Surrogate-model predictions

crystal; space group; system; method; remark; result
tetragonal SrTiO3; -; single Sr vacancy immediately neighbouring Ag at a site normally held by Sr; ML-estimated HSE06; shallow levels aren't counted; +1/0 charge-state transition energy above the VBM 0.58 eV
wurtzite AlN; P63mc; complex of manganese replacing an aluminum atom and substitutional yttrium on the aluminum sublattice; ML-predicted HSE06; shallow levels aren't counted; +2/+1 charge-state transition energy above the VBM 0.66 eV
bixbyite In2O3; -; Ge-on-In substitution adjacent to Co at an interstitial site; ML-HSE06; shallow levels aren't counted; transition level for +3/+2 relative to the VBM 1.63 eV
crystalline InGaZnO4, with Ga and Zn ordered in rows; -; 1NN complex of the Y_Ga substitutional defect with substitutional Ca on the Ga site; surrogate HSE06; shallow levels aren't counted; position of the 0/-1 level above the VBM 0.61 eV
monoclinic ZrO2; P21/c; In at a site normally held by Zr adjacent to a single Cr interstitial; ML-HSE06; shallow levels aren't counted; transition level for +1/0 relative to the VBM 2.97 eV
Hf0.5Zr0.5O2 in hafnia's polar orthorhombic form, with Hf and Zr in alternate (001) planes; -; Ga on Hf's site next to Re on Zr's site; estimated HSE06; shallow levels aren't counted; -1/-2 ionization level above the VBM 4.68 eV
HfO2; Pca21; nearest-neighbor pair of a Be interstitial and Mo replacing a Hf atom; ML-HSE06; shallow levels aren't counted; (+3/+2) level measured from the valence band maximum 2.74 eV
α-Al2O3; -; Mn on the Al sublattice immediately neighbouring the V_Al defect; surrogate HSE06; shallow levels aren't counted; transition level above valence band (+2/+1) 0.55 eV
4H-SiC; P63mc; Ti on Si's site next to vanadium (V, which isn't a vacancy) on Si's site; surrogate HSE06 hybrid DFT; shallow levels aren't counted; acceptor level (0/-) above Ev 1.99 eV
zinc-blende InP; F-43m; Cl at a site normally held by P directly beside the Cu interstitial; ML-predicted HSE06; shallow levels aren't counted; E(+3/+1) − E_VBM 0.69 eV
cubic Y2O3; Ia-3; nearest-neighbor pair of interstitial Mn and Al on the Y site; ML-HSE06; shallow levels aren't counted; transition level above valence band (0/-1) 4.92 eV
diamond (carbon); -; gold at a substitutional site adjacent to the vanadium interstitial; surrogate HSE; shallow levels aren't counted; acceptor ionization energy (0/-) 3.07 eV
bulk 2H-MoS2; -; nearest-neighbour pair of Ge substituting for Mo and substitutional Cu on the Mo site; estimated HSE06; shallow levels aren't counted; (-1/-2) level measured from the valence band maximum 0.51 eV
alpha-quartz SiO2; P3221; B_Si-K_Si pair; surrogate HSE06; shallow levels aren't counted; +1/0 ionization level above the VBM 1.09 eV
wurtzite ZnO; -; F at an interstitial site and the Na-on-Zn substitution on neighbouring sites; ML-estimated HSE06; shallow levels aren't counted; 0/-1 thermodynamic level (from VBM) 0.68 eV
beta-Ga2O3; -; 1NN complex of a single Mn atom replacing Ga with the Be-on-Ga substitution; ML-estimated HSE06; shallow levels aren't counted; +2/+1 ionization level above the VBM 0.36 eV
hexagonal La2O3; -; extra C atom between lattice sites and the Si-on-La substitution side by side; surrogate HSE06; shallow levels aren't counted; location of ε(+3/+1) above the valence band edge 3.07 eV
ZrSiO4; I41/amd; As atom occupying an O site paired with a Cd_Si substitution; estimated HSE06; shallow levels aren't counted; E(+5/+4) − E_VBM 0.55 eV
rock-salt MgO; -; Fe_Mg-Cl_i pair; ML-predicted HSE06; shallow levels aren't counted; +1/0 charge-state transition energy above the VBM 3.31 eV
diamond cubic Si; Fd-3m; first-neighbour pair formed by a single As atom replacing Si and Ag occupying one Si site; ML-predicted HSE06; shallow levels aren't counted; transition level above valence band (0/-1) 0.83 eV
α-quartz GeO2; P3121; Mn interstitial as a nearest neighbour of the V_O defect; estimated HSE06; shallow levels aren't counted; transition level above valence band (+1/0) 4.36 eV
wurtzite GaN; -; substitutional Ti on the Ga site in the first coordination shell of the B-on-Ga substitution; estimated HSE06; shallow levels aren't counted; +1/0 thermodynamic level (from VBM) 2.8 eV
cubic ZnSe; -; Be on Zn's site next to interstitial Co; surrogate HSE06; shallow levels aren't counted; +1/0 level relative to the VBM 2.39 eV
cubic ZnTe; -; P-on-Te substitution with the Ta_Zn substitutional defect as its nearest neighbour; surrogate HSE06; shallow levels aren't counted; 0/-1 thermodynamic level (from VBM) 2.1 eV
β-Si3N4; -; one Ga atom in place of a host Si atom directly beside Si at a site normally held by N; surrogate HSE06; shallow levels aren't counted; transition level for +3/+2 relative to the VBM 0.38 eV
zinc-blende GaAs; -; nearest-neighbor pair of a Fe atom at an interstitial site and As replacing a Ga atom; ML-HSE06; shallow levels aren't counted; transition level above valence band (+2/+1) 0.46 eV
hafnon (HfSiO4); -; W_Si-Zr_Si complex; estimated HSE06; shallow levels aren't counted; transition level above valence band (-3/-4) 7.01 eV